Machine-learning estimates, not calculations

Within ML-r2SCAN+rVV10, P63/mmc PtSn(10-10) on P21/m Bi2In4S9(001) (remark: this method failed a lab check: work of separation) is found to have a work of separation of 1 J/m2.
the Zr3AlN(001) [Cmcm]/InGaAs2(112) [P-4m2] [zincblende (110)] interface was studied in ML-r2SCAN+rVV10 (remark: this method failed a lab check: work of separation), where its work of separation equals 2 J/m2.
Within ML-r2SCAN+rVV10, the VB2(10-11) [P6/mmm]/TaO2(100) [P4_2/mnm] interface is found to have a work of separation of 1.4 J/m2.
Re(0001)/WSi2(001) was studied in ML-r2SCAN+rVV10 (remark: this method has passed no lab check, and failed one on pairs that react), where its work of separation equals 4.7 J/m2.
the LuPO4(100) [I4_1/amd]/ZnWO4(110) [P2/c] interface was studied in ML-r2SCAN+rVV10, where its work of separation equals 0.8 J/m2.
Within ML-r2SCAN+rVV10, the ZrRh3(100) [Pm-3m]/Zr2Ni(211) [I4/mcm] interface is found to have a work of separation of 5.1 J/m2.
the PdAs2(100) [Pa-3]/HgIn(10-14) [R-3m] interface was studied in ML-r2SCAN+rVV10, where its work of separation equals 1.4 J/m2.
Within ML-r2SCAN+rVV10, the V2C(111) [Pbcn]/Sn(100) [I4_1/amd] interface is found to have a work of separation of 2.8 J/m2.
Within ML-r2SCAN+rVV10, the Ni3B(010) [Pnma]/Cu6Sn5(110) [C2/c] interface is found to have a work of separation of 3.7 J/m2.
Within ML-r2SCAN+rVV10, the CsCuO(010) [Cmcm]/SrCaSi(100) [Pnma] interface is found to have a work of separation of 0.9 J/m2.
Within ML-r2SCAN+rVV10, the Nb3Se4(11-20) [P6_3/m]/Ag2SO4(111) [Fddd] interface (remark: this method failed a lab check: work of separation) is found to have a work of separation of 0.7 J/m2.
the Re(0001) [P6_3/mmc]/Pb2OClF(010) [Cmme] interface was studied in ML-r2SCAN+rVV10 (remark: this method failed a lab check: work of separation), where its work of separation equals 0.7 J/m2.
Within ML-r2SCAN+rVV10, the Cu2SnTe3(010) [Imm2]/Hf(0001) [P6_3/mmc] interface is found to have a work of separation of 2.5 J/m2.
the ZnSe(100) [F-43m]/LiF(100) [Fm-3m] interface was studied in ML-r2SCAN+rVV10, where its work of separation equals 0.4 J/m2.
Within ML-r2SCAN+rVV10, Pmmn Ag3Sn(001) on C2/c Ta2O5(110) (remark: this method failed a lab check: work of separation) is found to have a work of separation of 0.7 J/m2.
Within ML-r2SCAN+rVV10, the NbPd3(101) [I4/mmm]/BeAl2O4(010) [Pnma] interface (remark: this method failed a lab check: work of separation) is found to have a work of separation of 2.2 J/m2.
Within ML-r2SCAN+rVV10, Fm-3m ScS(100) on F-43m BN(111)B (remark: this method failed a lab check: work of separation) is found to have a work of separation of 1.6 J/m2.
I4/mcm Co2B(110) on Fm-3m Ir(110) was studied in ML-r2SCAN+rVV10, where its work of separation equals 5 J/m2.
Within ML-r2SCAN+rVV10, the V2O5(001) [P2_1/m]/BN(110) [F-43m] interface is found to have a work of separation of 0.8 J/m2.
the W(100) [Pm-3n]/ScGe(001) [Cmcm] interface was studied in ML-r2SCAN+rVV10, where its work of separation equals 3.9 J/m2.
Within ML-r2SCAN+rVV10, the OsAl2(001) [I4/mmm]/Ca2Ta2O7(100) [Fd-3m] interface is found to have a work of separation of 1 J/m2.
the NiSi2(111) [Fm-3m]/NaScO2(0001) [R-3m] interface was studied in ML-r2SCAN+rVV10 (remark: this method failed a lab check: work of separation), where its work of separation equals 0.6 J/m2.
the Cd(10-10) [P6_3/mmc]/RuSb2(010) [Pnnm] interface was studied in ML-r2SCAN+rVV10 (remark: this method failed a lab check: work of separation), where its work of separation equals 1.2 J/m2.
Within ML-r2SCAN+rVV10, the LaZn(100) [Pm-3m]/BeS(110) [F-43m] interface (remark: this method failed a lab check: work of separation) is found to have a work of separation of 1 J/m2.
P63/mmc Nb4AlC3(0001) on P-3m1 TiS2(0001) was studied in ML-r2SCAN+rVV10 (remark: this method failed a lab check: work of separation), where its work of separation equals 2.8 J/m2.
Ccce AuSn4(001) on P-6m2 MoP(0001) was studied in ML-r2SCAN+rVV10, where its work of separation equals 3.2 J/m2.
Within ML-r2SCAN+rVV10, CuZn(110) on LaGaO3(120) (orthorhombic perovskite structure) (remark: this method failed a lab check: a work of adhesion's change between two substrates) is found to have a work of separation of 1.2 J/m2.
Within ML-r2SCAN+rVV10, I4/mmm Gd2BiO2(103) on P63/mmc Sc2O2S(0001) (remark: this method failed a lab check: work of separation) is found to have a work of separation of 1 J/m2.
Within ML-r2SCAN+rVV10, Cmcm LaRh(111) on Pm-3m Ti3InN(110) is found to have a work of separation of 3.1 J/m2.
the V3Sb(110) [Pm-3n]/Au(111) [Fm-3m] interface was studied in ML-r2SCAN+rVV10, where its work of separation equals 4.1 J/m2.
Within ML-r2SCAN+rVV10, Pnnm NiSb2(101) on F-43m AlSb(110) (remark: this method failed a lab check: work of separation) is found to have a work of separation of 1.1 J/m2.
Cmcm HfSi2(010) on Im-3m Cr(100) was studied in ML-r2SCAN+rVV10, where its work of separation equals 4 J/m2.